Neural-network predictions for real and hypothetical materials (not simulated directly):

Sr2YSc2Ni10 (I4/mcm) by ML-LDA → predicted band-gap energy 0.00 eV
Hf5Si3 on Si(110), with segregated Be by ML-r2SCAN with HSE06 band edges (remark: this method failed a lab check) → E_c − E_F at the interface 0.41 eV